# Estimates from a network trained on simulations for real and hypothetical materials

We ran ML-DFT-r2SCAN on TaSi2 in contact with Ge(111) and found that its γ_int is 1.66 J m-2.